Estimates from a network trained on simulations for known or invented materials (not simulated directly)

| Crystal | Symmetry | Case | Theory | Remark | Result |
|---|---|---|---|---|---|
| tetragonal Rb2SrCo3SnTe4S3 | I-42m | - | ML-r²SCAN | - | K_0 30.5 GPa |
| glassy Si0.48Y0.27Ta0.25O1.99 | - | - | an ML model of a learned potential | - | mass density 4.46 g/cm3 |
| glassy Al0.5Hf0.26Si0.24O1.75 | - | - | ML-r2SCAN+rVV10 | a learned potential made the glass | formation energy per atom (E_form) -3.28 eV per atom |
| In0.6875Al0.3125P0.625Sb0.375/GaP0.125Sb0.875 on InSb(001) | - | - | ML-HSE06+SOC | this method failed a lab check | conduction band offset ΔE_c (positive if lower in In0.6875Al0.3125P0.625Sb0.375) -0.09 eV |
| (101)-oriented tetragonal Cu2ZnGeSe4 surface | I-42m | from the bulk band edges | ML-r²SCAN | - | IP 5.18 eV |
| (001)-oriented orthorhombic NaSrMg surface | Imma | - | ML-GGA-PBEsol | - | surface energy per unit area 0.42 J m-2 |
| monoclinic Be2Sn2As3P | C2 | Be-site Li | ML-r2SCAN+rVV10 with HSE06 band edges | further charges may be stable | acceptor level (0/−1) above E_v 0.02 eV |
| monoclinic Ag3Mg2MnO6 | C2/m | - | ML-r²SCAN | - | K_0 133 GPa |
| GaAs0.6875Sb0.3125/AlAs0.5625Sb0.4375 on GaAs(001) | - | - | ML-HSE06+SOC | this method failed a lab check | valence band offset ΔE_v (positive if lower in AlAs0.5625Sb0.4375) 0.33 eV |
| cubic Ba2Mn2Sn6Ge4Pt | Pm-3 | - | ML-r²SCAN | - | shear modulus of elasticity 27.5 GPa |
| W alloyed with Tc (T = 600 K) | - | - | ML-r²SCAN | - | ΔG_seg at grain boundaries -0.63 eV |
| LiReO4 | I41cd | (100) surface | ML-r²SCAN | - | surface energy per unit area 0.20 J m-2 |